Machine-learning estimates, not calculations

film of RuAl(110) on PdCoO2(0001) / ML-estimated r²SCAN+rVV10 / work of interfacial separation: 5.26 J/m^2
film of HfSi(001) on Bi2O2Se(112) / ML-estimated r²SCAN+rVV10 (remark: this method failed a lab check: work of separation) / work of interfacial separation: 1.92 J/m^2
film of HoTl(100) on HoMg(110) / ML-estimated r²SCAN+rVV10 / work of interfacial separation: 2.16 J/m^2
film of Pd2Si(10-10) on Zr(0001) / ML-estimated r²SCAN+rVV10 / work of interfacial separation: 4.09 J/m^2
film of PtSn(10-10) on TiSe2(0001) / ML-estimated r²SCAN+rVV10 / work of interfacial separation: 0.61 J/m^2
R-3m AgScO2(01-12) on P4/nmm LaSF(001) / ML-estimated r²SCAN+rVV10 / work of interfacial separation: 0.87 J/m^2
film of TaO2(100) on TiH2(112) / ML-estimated r²SCAN+rVV10 / work of interfacial separation: 1.37 J/m^2
R-3m As(0001) on P63/mcm Ti5Si3(0001) / ML-estimated r²SCAN+rVV10 / work of interfacial separation: 2.3 J/m^2
film of NiF2(100) on TiO2(100) [P42/mnm] / ML-estimated r²SCAN+rVV10 / work of interfacial separation: 2.18 J/m^2
film of Sb2Te2Se(0001) on Sm2O2Te(102) / ML-estimated r²SCAN+rVV10 / work of interfacial separation: 0.42 J/m^2
P4/nmm ZrS(001) on P2/c InNbO4(110) / ML-estimated r²SCAN+rVV10 (remark: this method failed a lab check: work of separation) / work of interfacial separation: 1.16 J/m^2
P4/mmm CoPt(101) on Pnnm NiSb2(010) / ML-estimated r²SCAN+rVV10 / work of interfacial separation: 2.01 J/m^2
P63/mmc Zr(0001) on P-3m1 Ba5Ta4O15(0001) / ML-estimated r²SCAN+rVV10 (remark: this method failed a lab check: work of separation) / work of interfacial separation: 2.01 J/m^2
film of Ti2O(01-11) on AlInP2(001) [zincblende (100)] / ML-estimated r²SCAN+rVV10 (remark: this method failed a lab check: work of separation) / work of interfacial separation: 2.13 J/m^2
film of Ba3SnO(100) on Mg(0001) / ML-estimated r²SCAN+rVV10 / work of interfacial separation: 1.02 J/m^2
film of Pd3B(001) on AlB2(0001) / ML-estimated r²SCAN+rVV10 / work of interfacial separation: 3.83 J/m^2
film of LaCu2(10-11) on LaTaO4(100) / ML-estimated r²SCAN+rVV10 (remark: this method failed a lab check: work of separation) / work of interfacial separation: 1.27 J/m^2
film of TiAl3(112) on Bi(01-12) / ML-estimated r²SCAN+rVV10 / work of interfacial separation: 1.5 J/m^2
Fm-3m Cu(100) on C2/c SrAl4O7(110) / ML-estimated r²SCAN+rVV10 (remark: this method failed a lab check: work of separation) / work of interfacial separation: 1.32 J/m^2
Ta(110)/HfSi2(111) / ML-estimated r²SCAN+rVV10 (remark: this method has passed no lab check, and failed one on pairs that react) / work of separation (WoS): 4.17 J/m^2
film of NbP(101) on FeRh(110) / ML-estimated r²SCAN+rVV10 / work of interfacial separation: 3.55 J/m^2
P4/nmm InBi(102) on I4/mcm Ta5Si3(101) / ML-estimated r²SCAN+rVV10 / work of interfacial separation: 2.16 J/m^2
Fm-3m Cs2TeCl6(110) on R3m Sb2TeSe2(0001) / ML-estimated r²SCAN+rVV10 / work of interfacial separation: 0.19 J/m^2
film of monoclinic Ga2O3(100) on SiS2(100) / ML-estimated r²SCAN+rVV10 / work of interfacial separation: 0.2 J/m^2
film of TaRu(101) on NbPd3(101) / ML-estimated r²SCAN+rVV10 / work of interfacial separation: 4.85 J/m^2
film of LaPd3(110) on Ni(111) / ML-estimated r²SCAN+rVV10 / work of interfacial separation: 3.3 J/m^2
P-3m1 Ta2C(0001) on P-3m1 CaMg2N2(0001) / ML-estimated r²SCAN+rVV10 (remark: this method failed a lab check: work of separation) / work of interfacial separation: 1.32 J/m^2
Cu(001)/LaOBr(001) / ML-estimated r²SCAN+rVV10 (remark: this method failed a lab check: a work of adhesion's change between two substrates) / work of separation (WoS): 0.45 J/m^2
C2/m Ni3Sn4(20-1) on P63mc CdS(10-10) / ML-estimated r²SCAN+rVV10 (remark: this method failed a lab check: work of separation) / work of interfacial separation: 1.1 J/m^2
film of BeF2(10-10) on ScTaO4(010) / ML-estimated r²SCAN+rVV10 / work of interfacial separation: 1.6 J/m^2
film of Ga(111) on WSe2(0001) / ML-estimated r²SCAN+rVV10 (remark: this method failed a lab check: work of separation) / work of interfacial separation: 0.47 J/m^2
film of TiS3(001) on Sr3GeO(010) / ML-estimated r²SCAN+rVV10 / work of interfacial separation: 0.94 J/m^2